Machine-learning estimates, not calculations

* diamond cubic Si (Fd-3m), Ag on the Si site next to In on the Si site: estimated HSE06 fixed-charge binding energy (q = 0) 1.37 eV
* GaN (P63mc), Se migration by the interstitial mechanism, wurtzite, charge 0: ML-estimated HSE06 energy barrier for diffusion (excluding formation) 1.34 eV
* zinc-blende GaP, Ba_Ga-Cu_i pair: ML-estimated HSE06 (remark: shallow levels aren't counted) transition level for +1/0 relative to the VBM 0.24 eV
* wurtzite AlN, Fe_Al-Te_N complex: ML-predicted HSE06 (remark: shallow levels aren't counted) E(+3/+2) − E_VBM 0.01 eV
* BAs (F-43m), 0 state of Ge atom at an interstitial site, zinc-blende: ML-r2SCAN energy barrier for diffusion (excluding formation) 1.31 eV
* zircon-type HfSiO4, nearest-neighbour pair of Ga occupying one O site and Zr substituting for Hf: ML-predicted HSE06 binding energy (positive if they attract) (Ga_O(-2) + Zr_Hf(0) → Ga_O–Zr_Hf(-2)) 0.49 eV
* 4H-SiC (P63mc), Ga on Si's site next to Sb on C's site: ML-HSE06 binding energy (Fermi level at the valence band's top) 1.16 eV
* HfZrO4 (Pc), Ta on Zr's site next to W on Hf's site, an ordered alloy: ML-predicted HSE06 defect-pair binding energy for Ta_Zr(0) + W_Hf(-2) → Ta_Zr–W_Hf(-2) 0.53 eV